Compound & Space group & Theory & Result \\
\hline
InPO4 & P21/c, #14 & ML-r2SCAN + SOC & spin-orbit-induced spin splitting in the conduction band 0.0 meV \\
Ni4AuGa & C2/m, #12 & ML-r2SCAN meta-GGA & atomisation energy per atom including spin-orbit effects 4.17 eV per atom \\
Zr3GeO8(001) grown on trigonal SiO2(10-11), lattice match 2 & - & ML-r2SCAN+rVV10 & dipole potential step across the interface -1.90 eV \\
ReI3 & R-3m, #166 & ML-r2SCAN+rVV10 and r2SCAN & polaron-renormalized hole effective mass 4.7 m0 \\